Properties predicted by machine learning for known or invented materials:

ML-r²SCAN+rVV10 run on amorphous Se0.57Sb0.28Ge0.15 (remark: a learned potential made the glass) finished: Young's modulus of elasticity = 19.5 GPa